{"formula": "Ag₂BeSiS₄", "sg": "Pc", "xc": "ML-HSE06", "remark": "without LO-TO splitting", "highest Γ-point phonon frequency [cm-1]": 589}
{"formula": "K7RbY4O8F4", "sg": "P-3m1", "case": "temperature: 300", "xc": "ML-r²SCAN", "average LTC at room temperature excluding isotope scattering, from r2SCAN Boltzmann transport calculations [W/m-K]": 3.0}
{"formula": "Fm-3m PrH2(110) on P-4m2 Ga2AsP(112) [zincblende (110)]", "xc": "ML-r2SCAN+rVV10", "remark": "this method failed a lab check", "work of separation [J m⁻²]": 1.7}
{"formula": "amorphous 71.8GeO₂-20.5Y₂O₃-7.7Al₂O₃ (mol%)", "xc": "ML-r²SCAN", "remark": "a learned potential made the glass", "formation energy per atom [eV per atom]": -2.7}
{"formula": "CrMo4O15", "sg": "P1", "case": "O on Cr's site", "xc": "ML-HSE06", "remark": "further charges may be stable", "acceptor ionization energy (-/0) [eV]": 2.1}
{"formula": "Y₃Fe₃Bi", "sg": "P6₃/m", "xc": "ML-r²SCAN", "ωp [eV]": 1.8}
{"formula": "Al(001) on LiCl(001) (rock salt structure)", "xc": "ML-r2SCAN+rVV10", "remark": "this method failed a lab check", "work of separation [J m⁻²]": 0.2}
{"formula": "MnGeSe3", "sg": "P21/m", "xc": "ML-r2SCAN+rVV10", "shear modulus [GPa]": 18}
{"formula": "α-Al (111)/TiSi₂ (001) [Fddd] junction", "xc": "ML-r2SCAN+rVV10", "remark": "this method failed a lab check", "work of separation [J m⁻²]": 2.7}
{"formula": "Zn₄MoN₄S", "sg": "I4̄", "xc": "ML-r²SCAN", "electronic part of the relative permittivity at the r²SCAN level": 7.3}
{"formula": "H in Cu at 700 K", "xc": "ML-r²SCAN", "free energy of solute segregation to grain boundaries [eV]": -0.2}
{"formula": "LaAgSe₂(102) surface", "sg": "P2₁/c", "xc": "ML-r²SCAN", "ionization potential [eV]": 5.1}